# Estimates from a network trained on simulations for materials that may not exist

We ran ML-r²SCAN on the amorphous SiO<sub>2</sub>/HfO<sub>2</sub> interface modified by an oxide layer of 75 at.% Na and 25 at.% Mo on a cation basis (remark: a learned potential made the glass; this method failed a lab check; the HfO2 is largely crystalline) and found that its V<sub>t</sub> shift is -1.397 V. When amorphous SiO2/HfO2 with an oxide layer of 75% Th and 25% Ba is calculated with ML-r²SCAN (remark: a learned potential made the glass; this method failed a lab check; the HfO2 is largely crystalline), the V<sub>t</sub> shift is -0.715 V. We ran ML-r²SCAN on the amorphous SiO<sub>2</sub>/HfO<sub>2</sub> interface modified by an oxide layer of 75 at.% Be and 25 at.% Ta on a cation basis (remark: a learned potential made the glass; this method failed a lab check; the HfO2 is largely crystalline) and found that its V<sub>t</sub> shift is 0.103 V. We ran ML-r²SCAN on the amorphous SiO<sub>2</sub>/HfO<sub>2</sub> interface modified by an oxide layer of 75 at.% W and 25 at.% Ra on a cation basis (remark: a learned potential made the glass; this method failed a lab check; the HfO2 is largely crystalline) and found that its V<sub>t</sub> shift is -0.630 V.